Estimated by a model fitted to DFT

Compound, Method, Remark, Work of separation [J m-2]
SrSn(111) on Ni2B(101), ML-r2SCAN+rVV10, -, 2.4
SrMg(100) on CoGa(111), ML-r2SCAN+rVV10, -, 2.8
Nb5Ge3(110) on BaSnF6(10-10), ML-r2SCAN+rVV10, this method failed a lab check: work of separation, 1.4
Ni2In3(01-11) on Ba5Sb4(100), ML-r2SCAN+rVV10, this method failed a lab check: work of separation, 1.3
tetragonal BaTiO3(100) on PtGeSe(100), ML-r2SCAN+rVV10, -, 1
CeO2(111) on AlTaO4(010), ML-r2SCAN+rVV10, -, 1.1
Zr2Se(110) on Ni2Si(001), ML-r2SCAN+rVV10, -, 3.9
Im-3m V(110) on P-3m1 Li2CeP2(0001), ML-r2SCAN+rVV10, this method failed a lab check: work of separation, 2.3
TaN(11-20) (P-6m2) on Na2Te(111), ML-r2SCAN+rVV10, this method failed a lab check: work of separation, 1
TiSi2(111) (Fddd) on SrNiF6(11-20), ML-r2SCAN+rVV10, this method failed a lab check: work of separation, 2.3
LaRh(001) on Ta2Se(001), ML-r2SCAN+rVV10, -, 1.1
fcc Co(100) on SrF2(111), ML-r2SCAN+rVV10, this method failed a lab check: work of separation, 0.4
BiAlO3(11-20) on MnS(100), ML-r2SCAN+rVV10, -, 1.3
HgCdTe2(100) [zincblende (110)] on KPrO2(0001), ML-r2SCAN+rVV10, -, 0.5
AlNbO4(001) on CaAgAs(10-10), ML-r2SCAN+rVV10, -, 1
cubic LaAlO3(110) on InF3(01-12), ML-r2SCAN+rVV10, -, 2.1
VNi3(001) on MgCu2(111), ML-r2SCAN+rVV10, -, 3.9
RuAl(110) on PbCl2(100), ML-r2SCAN+rVV10, this method failed a lab check: work of separation, 0.9
TaRu(111) on NbBO4(110), ML-r2SCAN+rVV10, this method failed a lab check: work of separation, 2.4
Pb(100) on BaNb4O6(001), ML-r2SCAN+rVV10, -, 0.8
Ir(111) on FePt(001), ML-r2SCAN+rVV10, -, 5.5
LaMg3(111) on TmTl(100), ML-r2SCAN+rVV10, -, 2.2
Cmcm TlI(111) on R-3 TiNb3O6(10-11), ML-r2SCAN+rVV10, -, 0.6
Na2Se(111) on Li2CeP2(0001), ML-r2SCAN+rVV10, -, 0.4